Values estimated by a neural network for known or invented materials (not calculations)

Compound  Symmetry  Functional  Remark  Estimated E_g [eV]
orthorhombic La2AgOF8  Pnma  ML-HSE06  -  2.29
rhombohedral FrYTe2  R-3m  ML-HSE06  -  1.91
trigonal Rb6Pb6Sn4Si2Se21  P-31m  ML-DD-r2SCANH with spin-orbit coupling  -  1.80
Ac3Ta12SbO36  Cm  ML-HSE06  -  4.11
CdTiSiO5  C2/c  ML-GW (G₀W₀@r2SCAN)  -  4.80
monoclinic SnN3F2  C2/m  ML-DD-r2SCANH with spin-orbit coupling  -  6.37
monoclinic LiSm2YTe5  C2/m  ML-HSE06  4f levels left out  1.16
Mg16Zn4Te15S5  C2/m  ML-HSE06+D3  -  2.25
monoclinic Ca2NbO5  P21/c  ML-HSE06  -  4.32
Li7O2  P21/m  ML-HSE06  -  0.00
tetragonal K2CaH4  I4/mmm  ML-HSE06  -  4.61
K4Cu2SbAs  Amm2  ML-HSE06  -  1.83
Si5H8Br2O  P-1  ML-HSE06  -  4.22
triclinic C16H22P2O4Se  P1  ML-HSE06  -  4.75
As2O2Cl6  P21/c  ML-HSE06  -  4.25
tetragonal KLu(SO4)2  I-42d  ML-HSE06  -  8.02
KGeSb  R3m  ML-HSE06+D3  -  0.84
orthorhombic RbCuGe2Te4  Fmm2  ML-HSE06  -  1.07
LaNbO4  P2/c  ML-HSE06  -  5.05
tetragonal Fr2GeCl4  I4/mmm  ML-HSE06  -  2.14
monoclinic Gd(SO4)Br  P21/c  ML-HSE06  -  4.96
C9H10N3O9Sm  P-1  ML-HSE06  4f levels left out  4.33
beta-Zr2N2S  -  ML-DD-r2SCANH with spin-orbit coupling  -  1.50
trigonal LiTlBiF6  P31c  ML-HSE06  -  3.55
monoclinic La6Tm4NpTaN12  C2/m  ML-HSE06  4f levels left out  0.00
orthorhombic C6H5NaN2O2S  P212121  ML-HSE06  -  4.15
monoclinic Cs9Ac3In2F24  C2  ML-HSE06  -  6.98
rhombohedral KTaBr3F3  R3m  ML-HSE06  -  4.05
triclinic C18H14K2O4  P-1  ML-HSE06  -  4.20
ZnGa2AsPd5Rh5  P1  ML-HSE06  -  0.00
tetragonal BaCu2Se2  I4/mmm  ML-DD-r2SCANH with spin-orbit coupling  -  1.25
monoclinic Na3NpUPaN6  C2/c  ML-HSE06  -  2.33